Rough figures, taken from calculations and perturbed at random.

Approximate HSE06+SOC predicts the valence band offset (In0.1875Al0.3125Ga0.5As relative to In0.75Al0.25P) for the In0.1875Al0.3125Ga0.5As/In0.75Al0.25P interface on a (001) AlAs0.625Sb0.375 substrate to be about 0.4 eV.
The entry for the GaAs0.25Sb0.75/ZnTe interface on a (110) ZnTe substrate records the approximate HSE06+SOC valence band offset (GaAs0.25Sb0.75 relative to ZnTe) as 0.8 eV.
Approximate HSE06+SOC puts the valence band offset (Zn0.25Mg0.75Se0.75Te0.25 relative to CdS0.625Se0.3125Te0.0625) for the Zn0.25Mg0.75Se0.75Te0.25/CdS0.625Se0.3125Te0.0625 interface on a (001) GaSb substrate at about 0.02 eV.
Our approximate dielectric-dependent hybrid+SOC estimate of the valence band offset (SrSn0.75Ti0.25O3 relative to PbZrO3) for the SrSn0.75Ti0.25O3/PbZrO3 interface on a (001) Sr0.5Ca0.5Hf0.25Sn0.75O3 substrate is -1.6 eV.
For the In0.5625Ga0.4375As0.75P0.25/InP interface on a (110) InP substrate, we find the approximate HSE06+SOC valence band offset (In0.5625Ga0.4375As0.75P0.25 relative to InP) to be 0.3 eV.
Modelling the In0.625Al0.0625Ga0.3125As0.625P0.375/InP interface on a (001) InP substrate with approximate HSE06+SOC, one finds that the valence band offset (In0.625Al0.0625Ga0.3125As0.625P0.375 relative to InP) is about 0.36 eV.
The approximate HSE06+SOC number for the valence band offset (In0.4375Ga0.5625P relative to In0.5625Ga0.4375As0.125P0.875) of the In0.4375Ga0.5625P/In0.5625Ga0.4375As0.125P0.875 interface on a (001) GaAs substrate is 0.0 eV.
For the valence band offset (Cd0.3125Mg0.6875S0.9375Se0.0625 relative to ZnS0.25Se0.75) of Cd0.3125Mg0.6875S0.9375Se0.0625/ZnS0.25Se0.75 on GaAs(110), approximate HSE06+SOC yields about -0.72 eV.
Based on approximate HSE06+SOC, the valence band offset (In0.125Al0.875As0.3125P0.6875 relative to GaAs) for the In0.125Al0.875As0.3125P0.6875/GaAs interface on a (001) GaAs substrate is estimated at about -0.79 eV.
For the InAs/Al0.4375Ga0.5625Sb interface on a (001) Al0.4375Ga0.5625Sb substrate, approximate HSE06+SOC gives the valence band offset (InAs relative to Al0.4375Ga0.5625Sb) as -0.25 eV.
The approximate dielectric-dependent hybrid+SOC prediction for the valence band offset (BaZrO3 relative to Sr0.5Pb0.5Zr0.25Hf0.75O3) of the BaZrO3/Sr0.5Pb0.5Zr0.25Hf0.75O3 interface on a (001) Sr0.5Pb0.5Zr0.25Hf0.75O3 substrate is about -1.00 eV.
Approximate HSE06+SOC valence band offset (InAs0.6875Sb0.3125 relative to Al0.8125Ga0.1875Sb) for the InAs0.6875Sb0.3125/Al0.8125Ga0.1875Sb interface on a (001) InAs0.6875Sb0.3125 substrate (remark: a layer has next to no gap): about -0.09 eV.
With exchange and correlation described by approximate HSE06+SOC, the valence band offset (CdS0.8125Se0.1875 relative to ZnS0.25Te0.75) for the CdS0.8125Se0.1875/ZnS0.25Te0.75 interface on a (001) InP substrate is -1.1 eV.
Note on Sr0.5Ca0.5SnO3/Sr0.5Pb0.5ZrO3 on LaScO3(001): valence band offset (Sr0.5Ca0.5SnO3 relative to Sr0.5Pb0.5ZrO3) with approximate dielectric-dependent hybrid+SOC is about -1.3 eV.
Applied to the GaAs0.0625P0.9375/In0.4375Al0.5625P interface on a (001) GaAs0.0625P0.9375 substrate, approximate HSE06+SOC gives the valence band offset (GaAs0.0625P0.9375 relative to In0.4375Al0.5625P) as about 0.2 eV.
